Learned estimates of DFT results for materials that may not exist (not first-principles results):

ML-r2SCAN gives Cu6Co8Ta [R-3] an optical absorption per unit volume of a small spherical particle in water between 700 and 1350 nm of 3.83 μm²/μm³.

ML-r2SCAN predicts that CsKAuP [P2_1/m, no. 11] has an electronic band gap at the r2SCAN level without SOC of 0.96 eV.

ML-r2SCAN gives In2Sn2O7 [C2/m, no. 12] a linear pressure coefficient of Eg of 44 meV/GPa.

ML-r2SCAN+rVV10 gives Cs3TaTeS3 [R3m] a m*_DOS (electrons) of 2.42 mₑ.

ML-r2SCAN predicts that MgZnSn2As4 [P2, no. 3] has a hole polaron effective mass of 0.287 mₑ.

ML-r2SCAN predicts that TiCo4Cu [F-43m, no. 216] has a degree of spin polarization of the current of 33 %.

ML-r2SCAN predicts that Tb4Zr3O12 [P1] has a maximum e31,f of 0.69 C/m2.

ML-r2SCAN predicts that Nb4VZnB2W [P-62m] has a spin-wave bandwidth of 166 meV.

ML-r2SCAN gives Sc5Co2Au [I4/mcm, no. 140] an incompressibility K of 82 GPa.

ML-r2SCAN + SOC predicts that C6H12CaO12Se2 [P-1] has a coefficient α of the SOC-induced valence-band spin splitting of 0.0000 eV Å.

ML-HSEsol gives Sr3CuGa8(SeO3)16 [P1, no. 1] a calculated density of 4.66 g/cm3.

ML-r2SCAN gives TlTc(O2)2NBr [P2_12_12_1, no. 19] a m*_DOS (electrons) of 12.6 mₑ.